Estimates, from a fitted model

For each compound: ML-estimated band gap [eV]; ML-estimated heat of formation [eV atom⁻¹]; ML-estimated static permittivity; ML-estimated polycrystalline Young's modulus [GPa]
MoGd<sub>3</sub>O<sub>6</sub>H<sub>3</sub> is 2.17, -2.50, 15.8, 131
CuCl<sub>0.9</sub>O<sub>0.1</sub> is 2.76, -0.68, 7.0, 28.0
SmTlS<sub>2</sub> (R-3m) is 2.04, -1.65, 24.0, 64
C<sub>2</sub>Cs<sub>0.1</sub>K<sub>1.9</sub>O<sub>4</sub> is 4.18, -1.75, 5.6, 32.7
La<sub>3</sub>PS<sub>3</sub> is 1.59, -2.29, 19.4, 85
ZnLu<sub>2</sub>S<sub>4</sub> is 2.75, -1.91, 11.7, 83
Cu<sub>0.9</sub>Ag<sub>0.1</sub>InTe<sub>2</sub> is 0.96, -0.32, 12.3, 50
TeBr is 1.40, -0.25, 14.8, 21.0
Cu10Mg2Sb4Se13 is 0.96, -0.39, 18.5, 54
Tm<sub>3</sub>Na<sub>3</sub>Si<sub>2</sub>Te<sub>10</sub> is 1.42, -1.00, 13.0, 32.2
In0.6Ga1.4Se3 is 2.23, -0.76, 10.8, 51
CuDy2O4 is 1.60, -3.03, 16.5, 184
Ga<sub>0.3</sub>Y<sub>0.7</sub>O<sub>0.7</sub>H<sub>1.6</sub> is 3.61, -1.53, 14.7, 103
Na<sub>1.96</sub>K<sub>0.04</sub>SO<sub>4</sub> is 7.26, -2.06, 5.9, 55
Ca2Zn4CoN5 is 1.69, -0.53, 15.9, 146
Te<sub>2</sub>As<sub>2</sub>O<sub>9</sub> is 3.93, -1.29, 11.8, 79
Si3SF16 is 6.81, -2.87, 3.59, 20.7
Ho5Sb2Se9F3 is 1.20, -2.00, 25.7, 71
Ca<sub>4.5</sub>Sr<sub>0.5</sub>Bi<sub>14</sub>O<sub>26</sub> is 2.91, -1.69, 24.9, 67
SnTl<sub>4</sub>I<sub>6</sub> is 2.13, -0.60, 30.7, 20.9
Mn<sub>0.405</sub>Ir<sub>0.045</sub>Zn<sub>0.61</sub>Fe<sub>1.94</sub>O<sub>4</sub> is 1.56, -1.76, 15.9, 160
Ca<sub>3</sub>Cu<sub>1.9</sub>Ni<sub>0.1</sub>Br<sub>2</sub>O<sub>4</sub> is 1.51, -2.19, 10.1, 91
Sn<sub>3</sub>Ti<sub>2</sub>Sr<sub>6</sub>O<sub>16</sub> is 3.65, -2.95, 34.0, 225
Bi<sub>2</sub>ClInO<sub>4</sub> is 2.40, -1.51, 22.6, 93